V_{Pt}[0] in tetragonal InPt4Sc (I-4) (Pt-rich) was studied in ML-r²SCAN, where its defect formation energy equals 1.17 eV.
V_{Sm}[0] in tetragonal RbSm5Zr4 (I4/mmm) (Sm-rich) was studied in ML-r²SCAN, where its defect formation energy equals 1.63 eV.